Crystal & Symmetry & Case & Method & Remark & Result \\
\hline
TlAlGeS3 & P21/m & - & ML-HSE06 & - & estimated Eg 1.1 eV \\
tetragonal Bi2OSe2 & P4/nmm & Pb_Bi center & ML-r2SCAN+rVV10 with HSE06 band edges & further charges may be stable & ε(0/-) − Ev 0.0 eV \\
CuGeO3 & P-1 & (01-1) surface & ML-r2SCAN+U & - & E_vac − E_VBM 7.1 eV \\
hexagonal Bi5TlTi3(21-31) surface & P6/mmm & - & ML-r2SCAN+rVV10 & - & work function φ 4.1 eV \\
InAs/Al0.625In0.375Sb heterostructure grown on GaSb(001) & - & - & ML-HSE06 with spin–orbit coupling & this method failed a lab check & valence-band edge of InAs above that of In0.375Al0.625Sb -0.5 eV \\
orthorhombic AgLuCaTe3 & Pnma & Cu_Lu center & ML-HSE06 & further charges may be stable & ε(0/-) − Ev 0.0 eV \\
non-crystalline (MgO)0.547(La2O3)0.242(TiO2)0.211 & - & - & ML-r2SCAN with HSE06's shift & a learned potential made the glass; this method failed a lab check & estimated optical band gap Eg from the Tauc plot 4.6 eV \\
rhombohedral Sb & R-3m & dilute Sc impurity & ML-r2SCAN+rVV10 & - & E_sol relative to the pure solute element -0.7 eV \\
Sr2IrSbO6 & C2/m & - & ML-r2SCAN & - & ε(0) 15 \\
PbTi0.5Sn0.5O3/Ag0.5K0.5SbO3 heterostructure grown on BaHf0.25Ti0.75O3(001) & - & - & an ML model of a dielectric-dependent hybrid with spin–orbit coupling & this method failed a lab check & conduction-band edge of K0.5Ag0.5SbO3 above that of PbSn0.5Ti0.5O3 -2.4 eV \\
Cl dissolved in Au at 800 K & - & - & ML-r2SCAN & - & segregation free energy at grain boundaries (ΔF_seg) -0.5 eV \\
monoclinic Sb3AsSe6(001) surface & P21/m & - & ML-r2SCAN+D4 & - & E_vac − E_VBM 5.1 eV \\
Co2P/ZnO(10-10) stack & - & - & ML-r2SCAN & - & energy per unit interface area 1.6 J/m^2 \\
tetragonal BeK3F5 & I4/mcm & - & ML-HSE06 & - & estimated Eg 8.7 eV \\
non-crystalline (ZrO2)0.62(HfO2)0.22(ZnO)0.16 & - & - & ML-r2SCAN+rVV10 & a learned potential made the glass & density 6.5 g/cc \\
Sr2RhH7 & C2/c & (011) surface, from the bulk band edges & ML-r2SCAN & - & E_vac − E_VBM 5.2 eV \\